Surrogate-model predictions

Task: estimate the surrogate DFT-HSE06 result for a Nb–In defect pair (Nb_Ga–In_Ga) in GaP (remark: shallow levels aren't counted).
Answer: charge-state transition level (0/-) referenced to the VBM 2.12 eV

Task: estimate the ML-estimated DFT-HSE06 result for an O–As defect pair (O_i–As_O) in β-Ga2O3 (space group #12).
Answer: binding energy E_b (positive if bound) for As_O (q = -1) + O_i (q = 0) -> (As_O–O_i) (q = -1) 0.85 eV

Task: estimate the estimated DFT-HSE06 result for a F–Cr defect pair (F_i–Cr_i) in Ge (remark: shallow levels aren't counted).
Answer: charge-state transition level (+/0) referenced to the VBM 0.39 eV

Q: What does estimated DFT-HSE06 give for a Ta–Sc defect pair (Ta_Hf–Sc_Hf) in baddeleyite-type HfO2?
A: The binding energy E_b (positive if bound) for E_F = E_v + E_g/2 is 0.29 eV.